Learned estimates of DFT results for real and hypothetical materials (not calculations).

We ran ML-r2SCAN+rVV10 on Be4Se3S in P-4m2 and found that its density-of-states mass of conduction electrons is 0.54 m_e. We ran ML-r2SCAN+rVV10 on C3H4KN9O3 in P-1 and found that its density-of-states mass of conduction electrons is 12.1 m_e. We ran ML-r2SCAN+U on Rb6Sr3V3FeF21 in P1 and found that its density-of-states mass of conduction electrons is 14.5 m_e. We ran ML-r2SCAN+rVV10 on Mn2GeSe4 in P21/c and found that its density-of-states mass of conduction electrons is 1.73 m_e. We ran ML-DFT (r2SCAN) on SrSn(VO4)2 in P-3 and found that its density-of-states mass of conduction electrons is 6.0 m_e. We ran ML-r2SCAN+rVV10 on Ca2CdSbP in P21/m and found that its density-of-states mass of conduction electrons is 1.04 m_e. We ran ML-r2SCAN+rVV10 on CsAuSe3 in C2/c and found that its density-of-states mass of conduction electrons is 0.99 m_e. When Fr3BeH5 in I4/mcm is calculated with ML-DFT (r2SCAN), the density-of-states mass of conduction electrons is 1.47 m_e.